Ag2HgGeTe4 (space group I-4), (100) surface
functional: an ML model of the study of adsorption in HSE06 (starting from r²SCAN+rVV10's structures)
ΔE_O* (HSE06): 1.5 eV